Calculated results with some random noise added

approximate HSE06 gives a Mg-for-Si substitution complexed with a vanadium-for-Si substitution in 4H-silicon carbide a binding energy (positive if they attract) (between neutral defects) of 1.54 eV.
approximate HSE06 predicts that the nearest-neighbour pair of In on the Hf sublattice and the Li_i defect in monoclinic HfO2 [P21/c] has a transition level below conduction band (+1/0) of 5.38 eV.